formula  space group  functional  electronic permittivity
tetragonal Cs4Ta2SiAg2Te9  I-42d  ML-r²SCAN and r²SCAN+rVV10  5.65
tetragonal MgZn2BeO4  I-42m  ML-r²SCAN  3.51